# Values estimated by a neural network for materials that may not exist (not calculations)

| crystal | method | remark | Young's modulus [GPa] |
|---|---|---|---|
| amorphous 90.1SiO₂-9.9Ta₂O₅ (mol%) | ML-r²SCAN+rVV10 | a learned potential made the glass | 66 |
| amorphous 47.1In₂O₃-41.2CaO-11.8ZnO (mol%) | ML-r²SCAN+rVV10 | a learned potential made the glass | 95 |
| amorphous 74TeO₂-26SrO (mol%) | ML-r²SCAN+rVV10 | a learned potential made the glass | 39.4 |
| amorphous Y88Sr12 oxynitride with 88% N | ML-r²SCAN+rVV10 | a learned potential made the glass | 87 |
| amorphous Fe₆₁B₃₉ | ML-r²SCAN | a learned potential made the glass; the modulus is about 15% above a fully relaxed glass's | 228 |
| amorphous 53Ta₂O₅-32Al₂O₃-15Nb₂O₅ (mol%) | ML-r²SCAN+rVV10 | a learned potential made the glass | 94 |
| amorphous Ge₁₃Te₃₈Se₃₅S₁₄ | ML-r²SCAN+rVV10 | a learned potential made the glass | 16.4 |
| amorphous Hf36Al36Mg22Ti6 oxide | ML-r²SCAN+rVV10 | a learned potential made the glass | 143 |
| amorphous Sb₁₁Ge₂₁Te₆₈ | ML-r²SCAN+rVV10 | a learned potential made the glass | 21.5 |
| amorphous B₇₈C₂₂ (2.101 g/cm3) | ML-r²SCAN+rVV10 | a learned potential made the glass | 266 |
| amorphous 75HfO₂-18.8Nb₂O₅-6.3Ta₂O₅ (mol%) | ML-r²SCAN+rVV10 | a learned potential made the glass | 118 |
| amorphous In₄₀Sb₂₈S₁₉Ti₁₃ | ML-r²SCAN+rVV10 | a learned potential made the glass | 43.2 |
| amorphous Si₇₉H₁₅O₆ (2.286 g/cm3) | ML-r²SCAN+rVV10 | a learned potential made the glass | 99 |
| amorphous Ge₈S₄Se₈₈ | ML-r²SCAN+rVV10 | a learned potential made the glass | 11.8 |
| amorphous Nb₃La₆₆Se₃₁ | ML-r²SCAN+rVV10 | a learned potential made the glass | 40.7 |
| amorphous Ta62P30Zr8 oxynitride with 31% N | ML-r²SCAN+rVV10 | a learned potential made the glass | 110 |